crystal & symmetry & method & remark & result \\
\hline
trigonal HfScPt$_3$Au & P321 & ML-DFT (r2SCAN) & - & modulus of rigidity 56 GPa \\
Pb2P2S6 & Pc & ML-DFT (r2SCAN) & without LO-TO splitting & highest phonon wavenumber at q = 0 (without LO–TO splitting) 604 cm⁻¹ \\
garnet Li$_3$Nd$_3$W$_2$O$_{12}$ & - & ML-DFT (r2SCAN) & - & effective mass of a hole (m*$_h$) 5.4 m₀ \\
a-(SnO$_2$)$_{0.86}$(ZnO)$_{0.07}$(SiO$_2$)$_{0.07}$ & - & ML-DFT (r2SCAN) & a learned potential made the glass & static relative permittivity ε$_r$ 14.0 \\
a-(P$_2$O$_5$)$_{0.282}$(SiO$_2$)$_{0.372}$(TeO$_2$)$_{0.346}$ & - & ML-r2SCAN+rVV10 & a learned potential made the glass & modulus of elasticity in tension 54 GPa \\
Ti3Ga11Si12 & I-43m & ML-DFT (r2SCAN) & - & predicted energy gap 0.00 eV \\
amorphous Te59Mg41 oxide & - & ML-DFT (r2SCAN) & a learned potential made the glass & static relative permittivity ε$_r$ 14.8 \\
MoO$_2$(100)/Al(001) interface & - & ML-r2SCAN+rVV10 & this method failed a lab check & ideal work of separation (W$_{sep}$) 1.92 J/m² \\